Machine-learning estimates.

[ML-r²SCAN] intermetallic Ca₆Pd₅Ag (space group Cmmm): estimated energy gap = 0.00 eV
[ML-r²SCAN] Rh2CoBi (space group I4/mmm), neutral Co vacancy, Co-rich: formation energy = 0.24 eV
[ML-r2SCAN with hybrid band edges] amorphous Be0.9P0.1O1.15 on Si (remark: a learned potential made the glass; this method failed a lab check): electron tunneling barrier = 2.88 eV
[ML-r²SCAN] KCeNbO₅ (potassium cerium niobium oxide) (space group C2/c): effective mass of a hole (m*h) = 3.15 m_0